Machine-learning estimates for possibly hypothetical materials

We ran ML-r2SCAN+rVV10, quasi-harmonic to first order on CdGeN2 (P21) and found that its mean linear thermal expansion at 300 K by r2SCAN is 4.5 10⁻⁶/K.

When argyrodite-type Ag7AsS6 is calculated with ML-r2SCAN+rVV10, the estimated band gap is 0.96 eV.

We ran an ML model of a dielectric-dependent hybrid+SOC on the NaTa0.75Nb0.25O3–Ba0.5Ca0.5Sn0.75Ge0.25O3 heterointerface grown on SrTiO3(001) (remark: this method failed a lab check) and found that its hole barrier from the first layer into the second is 0.24 eV.

When amorphous Al0.51Hf0.44Zr0.05O0.85N0.59 is calculated with ML-r2SCAN with HSE06's shift (remark: a learned potential made the glass; this method failed a lab check), the estimated Tauc gap is 3.78 eV.

We ran ML-r2SCAN on Ag3In deposited on silicon(110), with La segregated at the interface and found that its interface energy is 0.43 J/m².

When vanadium at the tin position in PbSnTe2 (R3m) (growth conditions giving the lowest defect formation energy) is calculated with ML-r2SCAN+rVV10 with HSE06 band edges (remark: further charges may be stable), the formation energy with Fermi level in mid gap is 0.65 eV.

When B on As's site in MgSnAs2 (I-42d) (in the growth that favours it most) is calculated with ML-r2SCAN+rVV10 with HSE06 band edges (remark: further charges may be stable), the formation energy with Fermi level in mid gap is 3.34 eV.

When V_Cd migration in Ca3MgCdO5 (Cm) (ion charge: 2, path: the easiest) is calculated with ML-r2SCAN on a learned potential's paths, the migration barrier is 1.94 eV.

We ran ML-r2SCAN+rVV10 on P-3m1 Ho2O2Se(01-11) on I-42m Cu2CdSiTe4(001) (remark: this method failed a lab check) and found that its work of separation is 0.56 J/m².

When copper hopping between interstitial positions in BaThCuTe3 (Cmcm) (ion charge: 1, path: the easiest) is calculated with ML-HSE06 on a learned potential's paths, the migration barrier is 0.69 eV.

When GdAlCo2Pt4Rh (P1) is calculated with ML-PBEsol, the phonon-limited resistivity at 300 K is 41.6 μΩ cm.

We ran ML-r2SCAN+U on the Te_Cr + Cr_Te antisite pair in ErCrTeO6 (P-31c) (charge: 0) and found that its energy to exchange two nearby atoms is 2.22 eV.

When Sn on Bi's site in Ba2LaBiO6 (C2/m) is calculated with ML-r2SCAN with HSE06 band edges (remark: further charges may be stable), the transition level above valence band (0/-1) is 1.05 eV.

We ran ML-r2SCAN on Sc2NbAg5B2 (P4/mbm) and found that its formation energy is -0.14 eV/atom.

When SrCa2Ag3 (P4/mmm) is calculated with ML-r2SCAN, the bulk modulus is 36.6 GPa.

When a (110)-oriented Y2MgC2 surface (I4/mmm) is calculated with ML-r2SCAN, the work function is 3.36 eV.